Surrogate-model predictions

P4/mmm BaNb4O6(100) on a Fm-3m Rh(100) substrate by ML-estimated r2SCAN+rVV10 -> interface separation energy 4.09 J/m²
Pa-3 MgTe2(100) on a Fm-3m RbBr(110) substrate by ML-estimated r2SCAN+rVV10 -> interface separation energy 0.23 J/m²
Zn(0001)/OsO2(101) interface by ML-estimated r2SCAN+rVV10 (remark: this method has passed no lab check, and failed one on pairs that react) -> work of interfacial separation per unit area 1.4 J/m²
Fm-3m HfO2(111) on a P-3m1 Nd2O2Se(0001) substrate by ML-estimated r2SCAN+rVV10 -> interface separation energy 1.27 J/m²
Immm V3B4(112) on Pnma PbBr2(001) by ML-estimated r2SCAN+rVV10 (remark: this method failed a lab check: work of separation) -> interface separation energy 0.74 J/m²
Fm-3m Ni(100) on a Fm-3m CdF2(110) substrate by ML-estimated r2SCAN+rVV10 (remark: this method failed a lab check: work of separation) -> interface separation energy 1.33 J/m²
R-3 ZnTiO3(10-14) on an I-42d SiO2(001) substrate by ML-estimated r2SCAN+rVV10 -> interface separation energy 2.32 J/m²
C2/m PaOBr3(10-1) on a P4/nmm Bi2OS2(001) substrate by ML-estimated r2SCAN+rVV10 -> interface separation energy 0.25 J/m²
P3_121 GaAsO4(01-12) on an I4/mmm Sr4As2O(001) substrate by ML-estimated r2SCAN+rVV10 -> interface separation energy 1.15 J/m²
Pm-3m ZrRh3(110) on a R-3m Ti5Al2C3(0001) substrate by ML-estimated r2SCAN+rVV10 -> interface separation energy 5.27 J/m²
Fm-3m Pb(100) on a F-43m BN(100) substrate by ML-estimated r2SCAN+rVV10 (remark: this method failed a lab check: work of separation) -> interface separation energy 0.92 J/m²
P6_3/mmc Ru(0001) on a Fm-3m Cu(111) substrate by ML-estimated r2SCAN+rVV10 -> interface separation energy 3.92 J/m²